# Machine-learning estimates for known or invented materials (not simulated directly)

[ML-HSE06 + SOC] GaAs0.75Sb0.25/In0.0625Al0.9375P on InP(001) (remark: this method failed a lab check): ΔE_v (GaAs0.75Sb0.25 relative to In0.0625Al0.9375P) = 0.9 eV
[ML-HSE06 + SOC] AlxGa1−xAs (x = 0.375)/GaAs1−xPx (x = 0.8125) heterojunction, strained to GaAs (001) (remark: this method failed a lab check): ΔE_v (Al0.375Ga0.625As relative to GaAs0.1875P0.8125) = 0.0 eV
[ML-HSE06 + SOC] In0.25Ga0.75As0.1875Sb0.8125/In0.5Al0.5As on InP(001) (remark: this method failed a lab check): ΔE_v (In0.25Ga0.75As0.1875Sb0.8125 relative to In0.5Al0.5As) = 1.1 eV
[ML-HSE06 + SOC] Hg0.5625Cd0.4375Te/MgSe0.4375Te0.5625 on InSb(110) (remark: this method failed a lab check): ΔE_v (Hg0.5625Cd0.4375Te relative to MgSe0.4375Te0.5625) = 1.0 eV
[ML-HSE06 + SOC] GaAs1−xPx (x = 0.875)/AlAs1−xPx (x = 0.875) heterojunction, strained to GaAs (110) (remark: this method failed a lab check): ΔE_v (GaAs0.125P0.875 relative to AlAs0.125P0.875) = 0.6 eV
[ML-HSE06 + SOC] AlP/Zn0.1875Cd0.3125Mg0.5Se on GaAs(110) (remark: this method failed a lab check): ΔE_v (AlP relative to Zn0.1875Cd0.3125Mg0.5Se) = 0.4 eV
[ML-HSE06 + SOC] InAs0.9375P0.0625/In0.375Al0.625As on In0.8125Al0.1875As(110) (remark: this method failed a lab check): ΔE_v (InAs0.9375P0.0625 relative to In0.375Al0.625As) = 0.2 eV
[ML-HSE06 + SOC] ZnO/AlxGa1−xN (x = 0.375) heterojunction, strained to Al0.6875Ga0.3125N (10−10) (remark: this method failed a lab check): ΔE_v (ZnO relative to Al0.375Ga0.625N) = 0.4 eV
[ML-HSE06 + SOC] InxGa1−xAs (x = 0.75)/Al0.3125Ga0.6875As0.75Sb0.25 heterojunction, strained to Al0.3125Ga0.6875As (001) (remark: this method failed a lab check): ΔE_v (In0.75Ga0.25As relative to Al0.3125Ga0.6875As0.75Sb0.25) = 0.0 eV
[ML-HSE06 + SOC] ZnSe/ZnxMg1−xSe (x = 0.875) heterojunction, strained to Ge (110) (remark: this method failed a lab check): ΔE_v (ZnSe relative to Zn0.875Mg0.125Se) = 0.1 eV
[ML-HSE06 + SOC] InxGa1−xAs (x = 0.625)/Cd0.375Mg0.625S0.75Se0.125Te0.125 heterojunction, strained to InP (001) (remark: this method failed a lab check): ΔE_v (In0.625Ga0.375As relative to Cd0.375Mg0.625S0.75Se0.125Te0.125) = 1.3 eV
[ML-HSE06 + SOC] In0.3125Ga0.6875As0.6875Sb0.3125/GaAs1−xSbx (x = 0.8125) heterojunction, strained to GaAs0.8125Sb0.1875 (110) (remark: this method failed a lab check): ΔE_v (In0.3125Ga0.6875As0.6875Sb0.3125 relative to GaAs0.1875Sb0.8125) = -0.4 eV